ML-GGA-PBEsol predicts that a neutral W vacancy (V_W) in W5SiP2 (space group P-62m, No. 189) (tungsten chemical potential at its upper limit) has a defect formation enthalpy ΔHf of 0.10 eV.

ML-r2SCAN meta-GGA predicts that a neutral Ru vacancy (V_Ru) in BaRuZnP (space group P4/nmm, No. 129) (ruthenium chemical potential at its upper limit) has a defect formation enthalpy ΔHf of 1.76 eV.

ML-r2SCAN meta-GGA predicts that a neutral Zn vacancy (V_Zn) in Pa3Zn3CrRh2Au3 (space group P-3m1, No. 164) (zinc chemical potential at its upper limit) has a defect formation enthalpy ΔHf of 1.16 eV.

ML-r2SCAN meta-GGA gives a neutral N vacancy in Zr5TiN6 (space group C2/m) (N-rich) a defect formation enthalpy ΔHf of 3.36 eV.